Machine-learning estimates, not calculations

ML-predicted r2SCAN+rVV10 run on ScB2(11-20) (P6/mmm) grown on LaSeF(0001) (P63/mmc) (remark: this method failed a lab check: work of separation) finished: work per unit area to separate the interface into two free surfaces = 1.05 J m⁻²